Approximate values from a learned model for possibly hypothetical materials

[ML-r²SCAN] Al3FeB7 in Cmcm: slope of ln(magnetic moment) vs. ln(volume) = 3.31
[ML-r²SCAN] Mn2In2H3Se6O7 in Pm: slope of ln(magnetic moment) vs. ln(volume) = 0.11
[ML-r²SCAN] CaSc3CrInRhS5 in Imma: slope of ln(magnetic moment) vs. ln(volume) = 0.50
[ML-r²SCAN] CuPt6Ga in Fmmm: slope of ln(magnetic moment) vs. ln(volume) = 5.20
[ML-r²SCAN] Co3Pd in Cmmm: slope of ln(magnetic moment) vs. ln(volume) = 0.36
[ML-r²SCAN] SrRu2AsP in Amm2: slope of ln(magnetic moment) vs. ln(volume) = 2.67
[ML-r2SCAN+rVV10] NiH30C26N7ClO9 in P-1: slope of ln(magnetic moment) vs. ln(volume) = -0.04
[ML-r²SCAN] Cu3Cr4O8 in R3m: slope of ln(magnetic moment) vs. ln(volume) = 0.29
[ML-r²SCAN] V5FeRu2 in I4/mmm: slope of ln(magnetic moment) vs. ln(volume) = 5.19
[ML-r2SCAN+U] MgVCoWO6 in P21: slope of ln(magnetic moment) vs. ln(volume) = 0.19
[ML-r²SCAN] TiFeAu2 in Pmmn: slope of ln(magnetic moment) vs. ln(volume) = 0.80
[ML-r2SCAN+U] Ca2MnTiO6 in I4/m: slope of ln(magnetic moment) vs. ln(volume) = 0.48
[ML-r²SCAN] CaCo2Si3 in Cmcm: slope of ln(magnetic moment) vs. ln(volume) = 5.03
[ML-r2SCAN+U] Mn2SiF8 in C2/m: slope of ln(magnetic moment) vs. ln(volume) = 0.02
[ML-r²SCAN] Nb6NCu in I4/mmm: slope of ln(magnetic moment) vs. ln(volume) = 5.43
[ML-r²SCAN] V12MnGe3 in Pmmm: slope of ln(magnetic moment) vs. ln(volume) = 6.30
[ML-r²SCAN] Zr2Sc6Cr18Ge6P11 in C2/m: slope of ln(magnetic moment) vs. ln(volume) = 2.10
[ML-r2SCAN+rVV10] HfMoTe4 in Pm: slope of ln(magnetic moment) vs. ln(volume) = 1.92
[ML-r²SCAN] Li3V2N4 in I-4: slope of ln(magnetic moment) vs. ln(volume) = 0.96
[ML-r²SCAN] V2Se in C2/m: slope of ln(magnetic moment) vs. ln(volume) = 3.89
[ML-r²SCAN] PrCrB4 in Pbam (remark: 4f moments left out): slope of ln(magnetic moment) vs. ln(volume) = 1.68
[ML-r2SCAN+U] MgNiP2S7 in C2: slope of ln(magnetic moment) vs. ln(volume) = 0.07
[ML-r2SCAN+U] NiCO4 in P21: slope of ln(magnetic moment) vs. ln(volume) = 0.07
[ML-r2SCAN+rVV10] SrY4CoBi2 in P4mm: slope of ln(magnetic moment) vs. ln(volume) = 0.82